Task: estimate the ML-r2SCAN result for LiTb5Sn3 (Pnma, #62) (remark: 4f levels left out).
Answer: predicted band gap 0.0 eV